Estimated by a model fitted to DFT

According to surrogate HSE, C-vacancy-assisted migration of C-site Lu in 3C-silicon carbide in F-43m (q = +3) has a migration barrier of 5.93 eV.